Within ML-r²SCAN + SOC, AuGdF6 (#225) is found to have a conduction spin splitting of 0 meV.